Rough figures, taken from calculations and perturbed at random.

Property: highest saddle-point energy for solute jumps; system: the indium–vacancy pair moving on the tin sublattice in rutile tin dioxide (-5 charge state) (remark: r2SCAN's barrier changed by -0.46 eV from the smaller supercell to the larger, so it may not be converged in the cell's size; The guest and the vacancy have formal charges of one sign, so they may repel, and be kept together only by the definition); approximate HSE value: 1.95 eV.
The impurity segregation energy (interface minus bulk GaAs) obtained with approximate r²SCAN for the Be-for-Ga or Be-for-In substitution at the heterointerface of In0.5Ga0.5P on (001)-oriented GaAs (1.56×10¹⁴ cm⁻²) is -0.1 eV.
As for a vertical InSe/ZrSe2 heterostructure of monolayers, the electron barrier from the bottom layer into the top layer with approximate r2SCAN+rVV10 with HSE06 band edges comes out at 0.97 eV.
The approximate r2SCAN+rVV10 with HSE06 band edges electron barrier from the bottom layer into the top layer for a vertical ZrNI/In2Se3-up heterostructure of monolayers (remark: unreliable, as it has next to no gap) is 0.39 eV.
Modelling In0.3125Ga0.6875Sb/InP0.4375Sb0.5625, pseudomorphic on In0.3125Ga0.6875Sb(001) with approximate HSE06 + SOC, one finds that the electron barrier from the first layer into the second layer is about -0.4 eV.
If you need the n-type SBH for Au3Zn/AlN(000-1) (remark: this method failed its lab check), approximate r2SCAN with HSE06 band edges gives 3.9 eV.
Applied to the Hf_Al-H_i associate in alpha-alumina (R-3c), approximate r²SCAN gives the transition level ε(0/-) measured from the VBM as 6.68 eV.
Approximate HSE | indium interstitial migration in corundum alumina (+1 charge state) | migration energy along [0 0 1] | about 1.6 eV
Approximate HSE puts the pair binding energy for neutral pair from neutral constituents (positive means attraction) for the Hf_Si-Hf_Si associate in α-quartz silica (P3221) at about -0.3 eV.
For a system consisting of C on O's site next to interstitial H in β-Ga2O3 (C2/m) (remark: C_O–H_i(+5) may not be converged; the host may rearrange around C_O–H_i(+5)), the approximate PBE0 transition level ε(5+/3+) measured from the VBM is about 1.78 eV.
Applied to the indium–vacancy pair moving on the hafnium sublattice in polar orthorhombic hafnium oxide (-5 charge state) (remark: The guest and the vacancy have formal charges of one sign, so they may repel, and be kept together only by the definition; The r2SCAN search in 96 sites also met a path whose top is at only about 2.2 eV), approximate HSE gives the highest saddle-point energy for solute jumps as about 2.19 eV.
In approximate r2SCAN with HSE06 band edges, the p-type SBH associated with VSi2/ZnTe(110) (remark: this method failed a lab check: a barrier's change between two contacts on one III–V crystal; this method failed a lab check: a barrier's change between two nitrides or other such compounds on Si or Ge) is 1.1 eV.
The approximate HSE pair binding energy for E_F at midgap (positive means attraction) for Fe on Ga's site next to Zn on Ga's site in wurtzite GaN (P63mc) is 0.03 eV.
Using approximate HSE, we find that the metastable transition level ε(2+/+) measured down from the CBM for the Si_Al-Si_Al associate in θ-alumina (C2/m) is 0.8 eV.
Density functional theory with approximate r²SCAN puts the transition level ε(-/2-) measured from the VBM for the Sc_Si-V_C associate in 4H-silicon carbide at about 1.2 eV.
Approximate HSE06 + SOC predicts the electron Schottky barrier shift Δφ_Bn for B_Ge at the a-Ti0.62(Si,Ge)0.38/Si0.5Ge0.5 contact (plane 3, site 3, 2 Ge + 2 Si neighbours, sample 1) to be about 0.37 eV.
